{"compound": "amorphous Zn40Sn40Al20 oxide", "method": "ML-r2SCAN+rVV10", "remark": "a learned potential made the glass", "modulus of elasticity in tension [GPa]": 122}
{"compound": "H12O3Re2Tl16", "space_group": "Cc", "method": "ML-r2SCAN+rVV10", "estimated bandgap energy [eV]": 0.32}
{"compound": "InNi3Sb6Sn2Ti6(11-20) surface", "space_group": "P-62m", "method": "ML-RPBE", "E_ads(S) from RPBE [eV]": -2.07}
{"compound": "AlInNa2Se4", "space_group": "I-42m", "system": "Gd substituting for Na", "method": "ML-r2SCAN with HSE06 band edges", "remark": "further charges may be stable; 4f levels left out", "acceptor ionization energy (−1/0) [eV]": 2.68}
{"compound": "TaFe2Te2 homobilayer", "method": "ML-r2SCAN+rVV10", "remark": "this method failed a lab check", "separation work [J/m2]": 0.370}
{"compound": "C4H2Cl2N2Te", "space_group": "P21/c", "method": "ML-r2SCAN+rVV10", "electron band mass [mₑ]": 2.9}
{"compound": "Rb6Zn2Po3P2Se18", "space_group": "P21", "method": "ML-HSE06 hybrid DFT", "estimated bandgap energy [eV]": 2.07}
{"compound": "Si19.8Ga12.6Y3.6O64 glass", "method": "ML-r2SCAN meta-GGA", "remark": "a learned potential made the glass", "energy of formation (E_form) [eV/atom]": -2.79}
{"compound": "PdY3Zn2", "space_group": "P-3m1", "system": "interchange of one Zn atom and one Pd atom, charge: 0", "method": "ML-r2SCAN meta-GGA", "energy cost of swapping two nearby atoms [eV]": 0.06}
{"compound": "ZnS1−xTex (x = 0.5625)/InP interface, strained to GaAs (001)", "method": "ML-HSE06 + SOC", "remark": "this method failed a lab check", "conduction-band offset (InP minus ZnS0.4375Te0.5625) [eV]": -0.67}
{"compound": "ordered GaSb0.125As0.875", "space_group": "F-43m", "system": "Sb-on-Ga antisite, under the most favorable growth conditions for the defect", "method": "ML-r2SCAN with HSE06 band edges", "remark": "further charges may be stable", "formation energy ΔEf with the Fermi level at the center of the bandgap [eV]": 1.77}
{"compound": "Li3N (lithium nitride)", "space_group": "Pm-3m", "method": "ML-r2SCAN meta-GGA", "formation enthalpy [eV/atom]": -0.37}
{"compound": "Ca2Cs3F17Pb3Sr2", "space_group": "Pm", "method": "ML-r2SCAN meta-GGA", "electron band mass [mₑ]": 1.12}
{"compound": "Ba2ZrTeO6", "space_group": "Fm-3m", "system": "(111) surface, from the bulk band edges", "method": "ML-r2SCAN meta-GGA", "ionisation energy [eV]": 3.62}
{"compound": "ML PtSe2 contacted by Au(110)", "method": "ML-r2SCAN+rVV10", "energy per unit area to separate the interface into unrelaxed slabs [J/m2]": 0.95}
{"compound": "Sn4Si2TeSe2S5", "space_group": "P1", "method": "ML-r2SCAN+rVV10", "modulus of rigidity [GPa]": 12.1}